According to ML-DFT-r2SCAN, AcH2At (P-3m1) has a hole effective mass mp* of 0.86 mₑ.

At the ML-r2SCAN with HSE06's shift level, glassy Ge0.34As0.31Te0.31Se0.04 (remark: a learned potential made the glass; this method failed a lab check) shows a predicted Tauc gap of 0.52 eV.

At the ML-DFT-r2SCAN level, the Ti2CaCl2(110) surface (Fddd) shows an E_surf of 0.49 J/m^2.

According to ML-DFT-r2SCAN, Be8Rb6O11 (P-1) has a hole effective mass mp* of 11.2 mₑ.

According to ML-DFT-r2SCAN, Pa3TeO8 (Cm) has a ΔEf of -3.29 eV/atom.

According to ML-RPBE, the BRh(201) surface (Pmma) has a CO adsorption energy (RPBE) of -1.13 eV.

According to ML-r2SCAN+rVV10, CdPb3K8Cl16 (C2/m) has a hole effective mass mp* of 3.5 mₑ.

According to ML-DFT-r2SCAN, glassy Bi0.49Pb0.34Ta0.17O1.5 (remark: a learned potential made the glass) has a static relative permittivity εr of 23.6.

According to ML-DFT-r2SCAN, Pb2La2O7 (Fd-3m) has a ΔEf of -2.32 eV/atom.

At the ML-DFT-r2SCAN level, Hf8Rh3Mg (P4/mmm) shows a predicted bandgap energy of 0.00 eV.

At the ML-DFT-r2SCAN level, the (001) surface of Ti3GaB4 (Pmmm) shows an E_ads(F) from r2SCAN of -2.07 eV.

According to ML-r2SCAN+rVV10, Ni2GeS4 (Fd-3m) has a predicted bandgap energy of 0.00 eV.

According to ML-r2SCAN with HSE06 band edges, a ScNi2/InP (100) Schottky junction (remark: this method failed a lab check) has an Ec − EF at the interface of 0.15 eV.

According to ML-DFT-r2SCAN, Co5SbRh4O (Amm2) has a plasma frequency of 3.12 eV.

At the ML-r2SCAN with HSE06 band edges level, a ZrCu5/AlGaN2 (000-1) Schottky junction (remark: this method failed a lab check) shows an Ec − EF at the interface of 1.95 eV.

According to ML-RPBE, the SnAg3(001) surface (Pmmn) has an OH adsorption energy (RPBE) of 0.52 eV.

According to ML-r2SCAN+rVV10, Ba2Nb5O9 (001) on a LaYO3 (100) substrate, coincidence cell 2 (remark: this method failed a lab check) has a work of separation of 1.38 J/m^2.

According to ML-DFT-r2SCAN, amorphous Co81Ti11Hf4Ba4 (remark: a learned potential made the glass; the modulus is about 15% above a fully relaxed glass's) has a modulus of elasticity of 119 GPa.

At the ML-DFT-r2SCAN level, Sc4CrS8 (C2) shows a ΔEf of -1.81 eV/atom.

At the ML-DFT-HSE06 level, a V_S⁰ center in AlAgCa3Sb2S2 (P2/m) (S-rich) shows a formation enthalpy of 4.88 eV.

According to ML-r2SCAN+rVV10, GeW2S6 (P-6m2) has a ΔEf of -0.67 eV/atom.

At the ML-DFT-r2SCAN level, VPd2Al (P4/mmm) shows a ΔEf of -0.60 eV/atom.

According to ML-r2SCAN+rVV10 with HSE06 band edges, Fm-3m AgBr(100) on P63/mmc CaIn2P2(10-10) has a valence band offset of AgBr with respect to CaIn2P2 of -2.07 eV.

At the ML-DFT-r2SCAN level, samarium triformate (R3m) shows a total (electronic + ionic) dielectric constant of 7.0.

According to ML-DFT-r2SCAN, glassy Sn0.4Zn0.29Si0.24Al0.07O1.675 (remark: a learned potential made the glass) has a static relative permittivity εr of 11.0.

According to ML-DFT-r2SCAN, UPtSrO6 (P-31c) has a bulk modulus K of 97 GPa.

According to ML-DFT-r2SCAN, AuNi9Cu6Ca4 (P2/m) has a plasma frequency of 3.34 eV.

According to ML-DFT-r2SCAN, Np and K on each other's sites in K4CdNp3O12 (Im-3m) (charge: 0) has an E_f (close antisite pair) of 3.92 eV.

According to ML-DFT-r2SCAN, the Al2CuSb3Pd5(11-20) surface (P-3m1) has a vacuum work function of 4.68 eV.

According to ML-DFT-r2SCAN, Al3Mg in contact with amorphous HfSiO4, interfacial oxygen 2 nm⁻² (remark: a learned potential made the glass) has an unrelaxed W_sep of 1.68 J/m^2.

At the ML-DFT-r2SCAN level, Co3Tc in contact with amorphous ZrO2 (remark: a learned potential made the glass; this method failed a lab check) shows an eWF of 4.38 eV.

At the ML-r2SCAN+rVV10 level, Al2InAg3Te6 (I-4) shows a hole effective mass mp* of 0.58 mₑ.